{"compound": "Fm-3m HoTe(100)/P63mc AlN(11-20) Schottky contact", "method": "ML-r2SCAN+rVV10 with HSE06 band edges", "remark": "this method failed a lab check; 4f levels left out", "Φ_Bn [eV]": 2.2}
{"compound": "Ba3P2Se8", "space_group": "P21/c", "system": "K on Ba's site", "method": "ML-hybrid DFT (HSE06)", "remark": "further charges may be stable", "acceptor level (0/-) above E_v [eV]": 0.2}
{"compound": "FeNi", "space_group": "P4/mmm", "system": "(101) slab", "method": "ML-RPBE", "E_ads of CO (RPBE) [eV]": -1.3}
{"compound": "Pmn21 Cu2CdGeS4(010) covered by P6/mmm TaB2(10-11)", "method": "ML-r2SCAN+rVV10", "remark": "this method failed a lab check", "ideal work of separation [J m⁻²]": 1.0}
{"compound": "antimonene monolayer contacted by Mo(110)", "method": "ML-r2SCAN+rVV10 with HSE06 band edges", "remark": "this method failed a lab check", "Φ_Bn [eV]": 0.8}
{"compound": "CdMg2Si2", "space_group": "I4/mmm", "system": "(001) slab", "method": "ML-DFT (r2SCAN)", "γ_surf [J m⁻²]": 0.6}
{"compound": "Ca3Ir3Ge8", "space_group": "C2/m", "method": "ML-DFT (r2SCAN)", "ΔH_f [eV atom⁻¹]": -0.6}
{"compound": "Sc6SiP2Te3", "space_group": "C2/m", "method": "ML-DFT (r2SCAN)", "electrical resistivity at 300 K [uOhm cm]": 27}
{"compound": "amorphous silicon yttrium scandium oxynitride (Y/(Si+Y+Sc) = 0.28, Sc/(Si+Y+Sc) = 0.18, N/(N+O) = 0.23)", "method": "an ML model of a learned potential", "volumetric mass density [g cm⁻³]": 3.6}
{"compound": "Mg0.0625Zn0.9375O/AlN on Mg0.1875Zn0.8125O(0001)", "method": "ML-HSE06 with spin–orbit coupling", "remark": "this method failed a lab check", "VBM of Mg0.0625Zn0.9375O relative to AlN [eV]": 0.4}
{"compound": "Fr(NH3)2NH2", "space_group": "C2221", "method": "ML-hybrid DFT (HSE06)", "clamped-ion dielectric permittivity ε(∞)": 2.6}
{"compound": "CdTeS4", "space_group": "P2/c", "method": "ML-hybrid DFT (HSE06)", "remark": "without LO-TO splitting", "highest phonon wavenumber at q = 0 (without LO–TO splitting) [cm⁻¹]": 438}